{"formula": "PdBi₂–1L-Sb₂Te₃ interface", "xc": "ML-r2SCAN+rVV10", "work of separation without relaxation [J/m²]": 0.4}